Surrogate-model predictions

Task: estimate the ML-estimated r2SCAN result for interstitial P atoms carrying total charge -1 in 3C-SiC.
Answer: migration barrier 1.61 eV